Calculated results with some random noise added

wurtzite GaN (P63mc), In on Ga's site next to a vacancy of N / approximate hybrid DFT (HSE06) / pairing energy (energy released on pairing) for In(Ga)^0 + V(N)^+1 ⇌ (In(Ga)–V(N))^+1 0.49 eV
monoclinic HfO2 (P2_1/c), defect pair of a substitutional W impurity at the Hf site and a substitutional Y impurity at the Hf site (W(Hf)–Y(Hf)) / approximate hybrid DFT (HSE06) / trap level Et − Ev (0/+1) 3.46 eV